Values estimated by a neural network for possibly hypothetical materials (not simulated directly)

Q: What does ML-r2SCAN+rVV10 give for non-crystalline Hf0.86Al0.14O0.809N0.747 (remark: a learned potential made the glass)?
A: The Young's modulus is 168 GPa.

Q: What does ML-r²SCAN give for a dilute Co solute in nickel (No. 229)?
A: The heat of solution from its element is -0.01 eV.